Surrogate-model predictions

We ran ML-predicted DFT-r2SCAN on F migration by the vacancy mechanism in SiC (space group F-43m) (3C, on Si's site, paired with a vacancy of Si, charge -1) and found that its migration barrier is 5.19 eV. We ran surrogate DFT-r2SCAN on Co migration by the interstitial mechanism in ZnTe (space group F-43m) (zinc-blende, charge +1) and found that its migration barrier is 0.5 eV.